Crystal & Space group & Method & Longitudinal elastic wave velocity (v$_l$) [km s⁻¹] \\
\hline
HgCu6As2 & P4/mmm & ML-r²SCAN & 3.5 \\
TiNi$_5$Ga$_2$ & I4/mmm, no. 139 & ML-r²SCAN & 6.0 \\
AgIr$_2$Ge$_2$ & I4/mmm, no. 139 & ML-r²SCAN & 4.2 \\
Mg2In5Ag17Au6 & F-43m & ML-r²SCAN & 3.5 \\
MnV$_5$(PO$_4$)$_6$ & P1, no. 1 & ML-r2SCAN+U & 7.6 \\
CoRuIr$_3$ & C2/m, no. 12 & ML-r²SCAN & 5.6 \\
Ti$_8$AuMg$_3$ & P4/mmm, no. 123 & ML-r²SCAN & 5.6 \\
Ti$_2$HfZn$_3$ & P4/mmm, no. 123 & ML-r²SCAN & 5.0 \\
SrCaPb30 & P3212 & ML-r2SCAN+rVV10 & 2.3 \\
EuCuIn$_4$ & I4$_1$md, no. 109 & ML-r²SCAN & 3.5 \\
ordered Ba$_{1.5}$Sr$_{0.5}$Y & P4/mmm, no. 123 & ML-r²SCAN & 2.6 \\
SrBi2 & C2/m & ML-r2SCAN+rVV10 & 2.7 \\
Tl$_4$SiS$_4$ & Cc, no. 9 & ML-r2SCAN+rVV10 & 2.1 \\
Ca$_3$Y & Cmcm, no. 63 & ML-r²SCAN & 4.1 \\
ordered Al$_{2.5}$Ga$_{2.5}$Sb$_3$Se$_3$ & P2$_1$, no. 4 & ML-r²SCAN & 4.2 \\
YCuZnGe$_2$ & I$\bar{4}$m2, no. 119 & ML-r²SCAN & 4.5 \\
LaY$_4$IrPd$_3$ & Pc, no. 7 & ML-r²SCAN & 3.8 \\
Mo$_2$Pt$_9$Al & P4/mmm, no. 123 & ML-r²SCAN & 4.6 \\
LaSc$_3$O$_6$ & C2, no. 5 & ML-r²SCAN & 7.1 \\
AlAu$_2$Pd & Fm$\bar{3}$m, no. 225 & ML-r²SCAN & 3.7 \\
ZrRh$_6$Pt$_6$ & Immm, no. 71 & ML-r²SCAN & 5.0 \\
Hf$_8$V$_9$Ru$_3$Rh$_4$ & C2/m, no. 12 & ML-r²SCAN & 5.0 \\
TiS$_5$ & Cmcm, no. 63 & ML-r2SCAN+rVV10 & 4.5 \\
ScTi$_2$Al$_3$ & Imma, no. 74 & ML-r²SCAN & 7.4 \\
Ta$_4$ZrSe$_8$ & P6$_3$/mmc, no. 194 & ML-r²SCAN & 4.2 \\
ZrNb$_2$C$_3$ & P$\bar{3}$m1, no. 164 & ML-r²SCAN & 8.7 \\
MoMnCo$_6$ & Pmm2, no. 25 & ML-r²SCAN & 5.9 \\
Co2SiGe & I4/mmm & ML-r²SCAN & 6.2 \\
Ba$_7$Ga$_3$Ge$_3$Ru$_2$O$_{26}$ & Amm2, no. 38 & ML-r²SCAN & 5.4 \\
Y$_2$Al$_{19}$Si$_{27}$Ag$_6$Pd$_8$ & Pm, no. 6 & ML-r²SCAN & 6.2 \\
CuSr$_2$GeTe$_4$ & Pmmm, no. 47 & ML-r2SCAN+rVV10 & 3.5 \\
Mg$_4$MoIr$_5$ & P4/mmm, no. 123 & ML-r²SCAN & 4.7 \\